Surrogate-model predictions

With ML-r2SCAN+rVV10, we obtain for PtTe2(0001) on 4H SiC(0001)B (remark: this method failed a lab check: work of separation) an ideal work of separation of 0.86 J/m². Calculations on I4/mmm TiAl3(101) on I4/mmm In(110) with ML-r2SCAN+rVV10 yield an ideal work of separation of 2.21 J/m². With ML-r2SCAN+rVV10, we obtain for NbPd3(001) on Ir2Si(010) an ideal work of separation of 5.01 J/m². Calculations on Pd(111) on Sr(10-10) with ML-r2SCAN+rVV10 yield an ideal work of separation of 3.06 J/m². With ML-r2SCAN+rVV10, we obtain for YSe(100) on LiTl(111) an ideal work of separation of 0.92 J/m². Calculations on Ru(0001) on ZrMo2(110) with ML-r2SCAN+rVV10 yield an ideal work of separation of 5.12 J/m². With ML-r2SCAN+rVV10, we obtain for P63/mmc Zr(10-10) on P63mc ZnO(10-10) (remark: this method failed a lab check: work of separation) an ideal work of separation of 3.51 J/m². With ML-r2SCAN+rVV10, we obtain for CoSi2(110) on CoF2(110) (remark: this method failed a lab check: work of separation) an ideal work of separation of 1.21 J/m². With ML-r2SCAN+rVV10, we obtain for Ru(10-10) on NbBO4(110) (remark: this method failed a lab check: work of separation) an ideal work of separation of 2.03 J/m². With ML-r2SCAN+rVV10, we obtain for Pd7Se4(100) on tetragonal HfO2(001) (remark: this method failed a lab check: work of separation) an ideal work of separation of 0.86 J/m². Calculations on Pd(111) deposited on In2O3(01−12) (corundum structure) with ML-r2SCAN+rVV10 (remark: this method failed a lab check: a work of adhesion's change between two substrates) yield an ideal work of separation of 1.8 J/m². With ML-r2SCAN+rVV10, we obtain for Pt2Si(100) on FeSi2(110) (remark: this method failed a lab check: work of separation) an ideal work of separation of 3.1 J/m². Calculations on PtCoO2(01-12) on tetragonal BaTiO3(110) with ML-r2SCAN+rVV10 (remark: this method failed a lab check: work of separation) yield an ideal work of separation of 0.97 J/m². With ML-r2SCAN+rVV10, we obtain for Sr(001) deposited on CaZrO3(001) (orthorhombic perovskite structure) (remark: this method failed a lab check: a work of adhesion's change between two substrates) an ideal work of separation of 0.77 J/m². With ML-r2SCAN+rVV10, we obtain for Fd-3m Si(100) on I4/mcm AgAuF4(100) an ideal work of separation of 3.85 J/m². Calculations on hexagonal NbN(10-12) on Hf3Al3C5(0001) with ML-r2SCAN+rVV10 yield an ideal work of separation of 3.08 J/m². With ML-r2SCAN+rVV10, we obtain for Pnma LaAsTe(001) on P4/nmm PrOI(001) an ideal work of separation of 0.38 J/m². Calculations on YH2(111) on PdHg(111) with ML-r2SCAN+rVV10 yield an ideal work of separation of 2.04 J/m². Calculations on PrPt2(110) on Zr2InN(0001) with ML-r2SCAN+rVV10 yield an ideal work of separation of 3.84 J/m². Calculations on FeCo(110) on Si(111) with ML-r2SCAN+rVV10 (remark: this method failed a lab check: work of separation) yield an ideal work of separation of 3.35 J/m². Calculations on PrH2(111) on SnF3(111) with ML-r2SCAN+rVV10 (remark: this method failed a lab check: work of separation) yield an ideal work of separation of 1.35 J/m². With ML-r2SCAN+rVV10, we obtain for Pm-3m VTc(100) on Ia-3 Dy2O3(110) (remark: this method failed a lab check: work of separation) an ideal work of separation of 2.38 J/m². With ML-r2SCAN+rVV10, we obtain for Al(111) on Ta3B2(110) an ideal work of separation of 4.18 J/m². With ML-r2SCAN+rVV10, we obtain for Pm-3m YMg(111) on F-43m InSb(100) (remark: this method failed a lab check: work of separation) an ideal work of separation of 2.53 J/m².